Approximate values: calculated results with some random noise added.

With exchange and correlation described by approximate HSE, the binding energy of the complex (positive = bound) for (Mg_{Hf}–Y_{Zr})× from Mg_{Hf}• + Y_{Zr}′ for Mg on Hf's site next to Y on Zr's site in HfZrO4 (Pc, an ordered alloy) (remark: the host may rearrange around Mg_Hf–Y_Zr(0); the host may rearrange around Mg_Hf(+1); a lower state of Mg_Hf(+1) may be missing) is about 0.8 eV.
Approximate r²SCAN+rVV10 | CoPt(101) on YRh₂(111) | W_sep | 3.61 J/m^2
[approximate HSE] The (-4/-2) charge transition level below the CBM for C on Si's site next to interstitial O in β-Si3N4 (P63/m) (remark: C_Si–O_i(-4) can rearrange into a lower defect; some electrons of C_Si–O_i(-4) may be the host's own; C_Si–O_i(-4) may not be converged; C_Si–O_i can rearrange into a lower defect) is 0.1 eV.
For silicon contacted by amorphous Ti₀.₃₃Si₀.₆₇ (sample 2) with Ga in place of Si at site 4 of plane 3 (4 neighboring Si atoms), we find the approximate r²SCAN (VASP, relaxed) E_seg relative to the bulk to be about -0.66 eV.
Turning to Au₂O₃(110) grown on tetragonal PbTiO₃(100), the approximate r²SCAN+rVV10 with HSE06 band edges valence band offset (Au₂O₃ relative to PbTiO₃) amounts to about -0.5 eV.
The entry for the interface of HgMgS (Hg fraction 0.5) with Zn₀.₇₅Cd₀.₂₅S₀.₈₁₂₅Te₀.₁₈₇₅ grown on GaAs(110) records the approximate HSE06 + spin-orbit coupling valence band offset (Hg₀.₅Mg₀.₅S relative to Zn₀.₇₅Cd₀.₂₅S₀.₈₁₂₅Te₀.₁₈₇₅) as about -0.59 eV.
With the approximate r²SCAN functional, the migration barrier E_m in the [0 0 1] direction for Ta migration by the interstitial mechanism in Si2N2O (Cmc21, orthorhombic, charge +2, unpaired electrons: 3) works out to 1.39 eV.
The binding energy of the complex (positive = bound) for neutral defects obtained with approximate HSE for Be on C's site next to a vacancy of C in C (Fd-3m) is 5.1 eV.
